Within ML-r2SCAN+rVV10, Co(0001) on Mo2N(001) (anti-anatase structure) (remark: this method failed a lab check) is found to have a work of separation of 3.66 J/m².
Within ML-r2SCAN+rVV10, the Mn5Si3-type Ti$_5$Si$_3$(10$\bar{1}$0)–Sr(001) interface (remark: this method failed a lab check) is found to have a work of separation of 1.64 J/m².
Pt(111) on YF3(010) (β-YF3 structure) was studied in ML-r2SCAN+rVV10 (remark: this method failed a lab check), where its work of separation equals 0.43 J/m².
the B-terminated aluminium diboride-type ZrB$_2$(0001)–Ta(110) interface was studied in ML-r2SCAN+rVV10 (remark: this method failed a lab check), where its work of separation equals 6.59 J/m².
the MnP-type IrSi(011)–Fe(110) interface was studied in ML-r2SCAN+rVV10 (remark: this method failed a lab check), where its work of separation equals 4.05 J/m².
the Ti-terminated orthorhombic perovskite-type CaTiO$_3$(010)–Tl(0001) interface was studied in ML-r2SCAN+rVV10 (remark: this method failed a lab check), where its work of separation equals 0.60 J/m².
Within ML-r2SCAN+rVV10, the Ru-terminated caesium chloride-type RuSi(111)–TiAl(101) interface (remark: this method failed a lab check) is found to have a work of separation of 3.63 J/m².
the fluorite-type ThO$_2$(111)–Cd(0001) interface was studied in ML-r2SCAN+rVV10 (remark: this method failed a lab check), where its work of separation equals 0.57 J/m².
the M′-fergusonite-type YTaO$_4$(010)–In(101) interface was studied in ML-r2SCAN+rVV10 (remark: this method failed a lab check), where its work of separation equals 0.39 J/m².
Within ML-r2SCAN+rVV10, CuPd(110) on CaTiO3(100) (orthorhombic perovskite structure) (remark: this method failed a lab check) is found to have a work of separation of 1.08 J/m².
Within ML-r2SCAN+rVV10, the B-terminated CuAl2-type Ta$_2$B(001)–Cu$_3$Au(111) interface (remark: this method failed a lab check) is found to have a work of separation of 3.50 J/m².
the orthorhombic perovskite-type NaTaO$_3$(010)–Al(111) interface was studied in ML-r2SCAN+rVV10 (remark: this method failed a lab check), where its work of separation equals 0.65 J/m².
Within ML-r2SCAN+rVV10, the TaN(10$\bar{1}$0) (tungsten carbide type)–Os(0001) interface (remark: this method failed a lab check) is found to have a work of separation of 2.98 J/m².
Within ML-r2SCAN+rVV10, the cubic perovskite-type SrVO$_3$(110)–Pd(111) interface (remark: this method failed a lab check) is found to have a work of separation of 1.25 J/m².
Within ML-r2SCAN+rVV10, the anti-rutile-type Ti$_2$N(101)–Ru(0001) interface (remark: this method failed a lab check) is found to have a work of separation of 3.93 J/m².
Within ML-r2SCAN+rVV10, the rock salt-type CaO(001)–Ga(010) interface (remark: this method failed a lab check) is found to have a work of separation of 0.66 J/m².
Within ML-r2SCAN+rVV10, the spinel-type MgGa$_2$O$_4$(001)–Ni(111) interface (remark: this method failed a lab check) is found to have a work of separation of 1.14 J/m².
Ni(111) on LiCl(110) (rock salt structure) was studied in ML-r2SCAN+rVV10 (remark: this method failed a lab check), where its work of separation equals 0.68 J/m².
the N-terminated ε-Fe2N-type Ta$_2$N($\bar{1}$2$\bar{1}$1)–Ru(0001) interface was studied in ML-r2SCAN+rVV10 (remark: this method failed a lab check), where its work of separation equals 4.18 J/m².
Within ML-r2SCAN+rVV10, the CrB-type NbB(111)–Co(0001) interface (remark: this method failed a lab check) is found to have a work of separation of 4.47 J/m².
Within ML-r2SCAN+rVV10, the MnP-type NiGe(011)–Ru(0001) interface (remark: this method failed a lab check) is found to have a work of separation of 3.33 J/m².
the ilmenite-type MgTiO$_3$(10$\bar{1}$4)–Hf(0001) interface was studied in ML-r2SCAN+rVV10 (remark: this method failed a lab check), where its work of separation equals 2.34 J/m².
Within ML-r2SCAN+rVV10, the Ti-terminated 211 MAX-type Ti$_2$SnC(0001)–Au(001) interface (remark: this method failed a lab check) is found to have a work of separation of 4.49 J/m².
the TaN-terminated ε-Fe2N-type Ta$_2$N($\bar{1}$2$\bar{1}$1)–Nb(110) interface was studied in ML-r2SCAN+rVV10 (remark: this method failed a lab check), where its work of separation equals 4.29 J/m².
Within ML-r2SCAN+rVV10, the Al-terminated 211 MAX-type Ti$_2$AlC(0001)–Al(111) interface (remark: this method failed a lab check) is found to have a work of separation of 2.10 J/m².
the wolframite-type InTaO$_4$(010)–Hf(0001) interface was studied in ML-r2SCAN+rVV10 (remark: this method failed a lab check), where its work of separation equals 3.33 J/m².
Within ML-r2SCAN+rVV10, the ζ-Fe2N-type V$_2$C(111)–Pb(001) interface (remark: this method failed a lab check) is found to have a work of separation of 1.98 J/m².
Within ML-r2SCAN+rVV10, the CrB-type YSi(010)–Mo(110) interface (remark: this method failed a lab check) is found to have a work of separation of 2.81 J/m².
Within ML-r2SCAN+rVV10, the C40-type TaSi$_2$(10$\bar{1}$1)–Pd(111) interface (remark: this method failed a lab check) is found to have a work of separation of 4.38 J/m².
Within ML-r2SCAN+rVV10, the anti-anatase-type Mo$_2$N(001)–Cr(110) interface (remark: this method failed a lab check) is found to have a work of separation of 3.82 J/m².
the C-terminated tungsten carbide-type WC(0001)–Cr(110) interface was studied in ML-r2SCAN+rVV10 (remark: this method failed a lab check), where its work of separation equals 6.59 J/m².
the delafossite-type PdCoO$_2$(01$\bar{1}$2)–Mo(110) interface was studied in ML-r2SCAN+rVV10 (remark: this method failed a lab check), where its work of separation equals 3.50 J/m².